Within ML-r2SCAN with HSE06 band edges, N_O in triclinic ordered Hf0.75Zr0.25O2 (P-1) (optimal growth conditions for forming the defect) (remark: further charges may be stable) is found to have a formation energy with Fermi level in mid gap of 1.18 eV. Nb_W in rhombohedral tungsten(IV) selenide (R3m) (optimal growth conditions for forming the defect) was studied in ML-r2SCAN+rVV10 with HSE06 band edges (remark: further charges may be stable), where its formation energy with Fermi level in mid gap equals -0.55 eV. Within ML-r2SCAN+rVV10 with HSE06 band edges, V_Cs in cubic Cs3TaN4 (P-43m) (optimal growth conditions for forming the defect) (remark: further charges may be stable) is found to have a formation energy with Fermi level in mid gap of 0.78 eV. Within ML-r2SCAN with HSE06 band edges, v_Sr in orthorhombic Sr2VO3N (Pnma) (optimal growth conditions for forming the defect) (remark: further charges may be stable) is found to have a formation energy with Fermi level in mid gap of 2.77 eV. Within ML-r2SCAN with HSE06 band edges, Ti_Sr in triclinic SrTi2O5 (P-1) (optimal growth conditions for forming the defect) (remark: further charges may be stable) is found to have a formation energy with Fermi level in mid gap of -1.14 eV. Li_Mg in cubic ordered Mg0.25Hg0.75Se (P-43m) (optimal growth conditions for forming the defect) was studied in ML-r2SCAN+rVV10 with HSE06 band edges (remark: further charges may be stable), where its formation energy with Fermi level in mid gap equals 0.39 eV. Co_U in monoclinic Cs2UAs2S6 (C2/m) (optimal growth conditions for forming the defect) was studied in ML-r2SCAN+rVV10 with HSE06 band edges (remark: further charges may be stable), where its formation energy with Fermi level in mid gap equals 1.21 eV. Cr_Si in tetragonal zinc silicon diphosphide (I-42d) was studied in an ML model of the study of a defect (r2SCAN, against HSE06's band edges) (remark: further charges may be stable), where its defect's formation energy in mid-gap, under the growth that favours it equals 1.32 eV. Interstitial Sn in SnV2O7 (Pa-3) (in the growth that favours it most) was studied in ML-r2SCAN with HSE06 band edges (remark: further charges may be stable), where its formation energy with Fermi level in mid gap equals 0.31 eV. V_Al in tetragonal ordered Ga0.75Al0.25Sb (I-42m) (optimal growth conditions for forming the defect) was studied in ML-r2SCAN+rVV10 with HSE06 band edges (remark: further charges may be stable), where its formation energy with Fermi level in mid gap equals 1.86 eV. Within ML-r2SCAN with HSE06 band edges, S vacancy in MnSn3S6 (P21/m) (in the growth that favours it most) (remark: further charges may be stable) is found to have a formation energy with Fermi level in mid gap of 0.82 eV. Si_V in monoclinic divanadium pentoxide (C2/m) was studied in an ML model of the study of a defect (r2SCAN+rVV10, against HSE06's band edges) (remark: further charges may be stable), where its defect's formation energy in mid-gap, under the growth that favours it equals 2.45 eV. Within ML-r2SCAN with HSE06 band edges, La_Sr in monoclinic Sr2PdHfO6 (P2_1/c) (optimal growth conditions for forming the defect) (remark: further charges may be stable) is found to have a formation energy with Fermi level in mid gap of -0.16 eV. O on Se's site in In7GaSe8 (P63mc) (in the growth that favours it most) was studied in ML-r2SCAN+rVV10 with HSE06 band edges (remark: further charges may be stable), where its formation energy with Fermi level in mid gap equals 0.94 eV. A vanadium-for-germanium substitution in triclinic ordered GeSe0.25S0.75 (P-1) was studied in an ML model of the study of a defect (r2SCAN+rVV10, against HSE06's band edges) (remark: further charges may be stable), where its defect's formation energy in mid-gap, under the growth that favours it equals 1.43 eV. Te_Mn in monoclinic Mn3Te2Se (Cc) (optimal growth conditions for forming the defect) was studied in ML-r2SCAN+rVV10 with HSE06 band edges (remark: further charges may be stable), where its formation energy with Fermi level in mid gap equals 1.90 eV. N_As in monoclinic Al5As3S3 (P2_1) was studied in an ML model of the study of a defect (r2SCAN+rVV10, against HSE06's band edges, with one trapped carrier's self-interaction removed) (remark: further charges may be stable), where its defect's formation energy in mid-gap, under the growth that favours it equals 1.39 eV. V_Ba in hexagonal Ba2AgSbTe (P6_3/mmc) (optimal growth conditions for forming the defect) was studied in ML-r2SCAN+rVV10 with HSE06 band edges (remark: further charges may be stable), where its formation energy with Fermi level in mid gap equals 1.27 eV. Al_i in cubic NaBa2AlO4 (P2_13) (optimal growth conditions for forming the defect) was studied in ML-r2SCAN with HSE06 band edges (remark: further charges may be stable), where its formation energy with Fermi level in mid gap equals 1.42 eV. Li on Mg's site in MgZnSi2As4 (I-4) was studied in an ML model of the study of a defect (r2SCAN, against HSE06's band edges) (remark: further charges may be stable), where its defect's formation energy in mid-gap, under the growth that favours it equals 0.19 eV. Within ML-r2SCAN with HSE06 band edges, K_i in monoclinic SrCF (C2/m) (optimal growth conditions for forming the defect) (remark: further charges may be stable) is found to have a formation energy with Fermi level in mid gap of 0.76 eV. Y_Ba in rhombohedral Ba2LaSbO6 (R-3) (optimal growth conditions for forming the defect) was studied in ML-r2SCAN with HSE06 band edges (remark: further charges may be stable), where its formation energy with Fermi level in mid gap equals 1.62 eV. O on P's site in MgGeP2 (I-42d) (in the growth that favours it most) was studied in ML-r2SCAN with HSE06 band edges (remark: further charges may be stable), where its formation energy with Fermi level in mid gap equals 2.66 eV. Interstitial N in Y3Ga5O12 (Ia-3d) was studied in an ML model of the study of a defect (r2SCAN, against HSE06's band edges, with one trapped carrier's self-interaction removed) (remark: further charges may be stable), where its defect's formation energy in mid-gap, under the growth that favours it equals 5.87 eV.